Rough figures, taken from calculations and perturbed at random

We ran approximate HSE06 on a Hf dopant on a Si site neighboring a S dopant on an O site in low quartz (SiO2) (remark: some electrons of Hf_Si–S_O(-2) may be the host's own; the host may rearrange around Hf_Si–S_O(-2)) and found that its transition level above valence band (0/-2) is 7.7 eV. We ran approximate HSE06 on a C dopant on an O site in ferroelectric orthorhombic HfO2 and found that its transition level above valence band (+3/+2) is 3.07 eV.